# Values estimated by a neural network for known or invented materials (not calculations)

We ran ML-r2SCAN with HSE06 band edges on selenium-site fluorine in Ce3EuLu2CuGeSe11 (space group P63, hexagonal) (remark: further charges may be stable) and found that its charge-state transition level (0/1-) referenced to the VBM is 0.96 eV.